Q: What does ML-DFT (r2SCAN) give for a film of Rh$_{3}$Ni on a-ZrO$_{2}$, with 4.5 interfacial O atoms per nm² (remark: a learned potential made the glass; this method failed a lab check)?
A: The gate electrode EWF is 5.3 eV.